Estimates from a network trained on simulations for possibly hypothetical materials:

crystal & theory & remark & estimated Tauc bandgap Eg [eV] \\
\hline
amorphous As31Si26Te43 & ML-r2SCAN with HSE06's shift & a learned potential made the glass; this method failed a lab check & 0.99 \\